Crystal  Symmetry  Functional  Electrical resistivity times electron mean free path (ρ·λ) for transport along the best axis [×10⁻¹⁶ Ω m²]
SrIrO3  P63/mmc  ML-r2SCAN meta-GGA  13.8